Surrogate-model predictions

compound & symmetry & system & functional & migration barrier [eV] \\
\hline
YOF & R-3m, No. 166 & vacancy-mediated Ti diffusion on the Y sublattice, rhombohedral, q=-2 & estimated r2SCAN meta-GGA & 3.1 \\
C & Fd-3m & Bi migration by the vacancy mechanism, diamond-cubic, on C's site, paired with a vacancy of C, charge -2 & surrogate HSE06 hybrid DFT & 9.8 \\